Machine-learning estimates, not calculations

With estimated HSE06, we obtain for a complex of C at a Si site and an extra, interstitial Cr atom in 4H-SiC (P63mc) (remark: shallow levels aren't counted) a transition level below conduction band (+2/+1) of 2.1 eV.
Calculations on the 1NN complex of interstitial Cr with a single Al atom replacing Si in β-Si3N4 with estimated HSE06 (remark: shallow levels aren't counted) yield a transition level below conduction band (-1/-2) of 0.17 eV.
With ML-predicted HSE06, we obtain for substitutional Mg on the Ga site directly beside a single Ga atom replacing As in zinc-blende GaAs (remark: shallow levels aren't counted) a transition level below conduction band (0/-1) of 0.81 eV.
Calculations on B on the Zn site next to a Cu interstitial in zincite (ZnO) with ML-HSE06 (remark: shallow levels aren't counted) yield a E_C − ε(+3/+2) of 1.97 eV.